Surrogate-model predictions

[ML-HSE06] corundum (Al2O3), Li at the Al position adjacent to Si at the Al position (remark: shallow levels aren't counted): (+/0) thermodynamic transition level above the valence band edge = 0.88 eV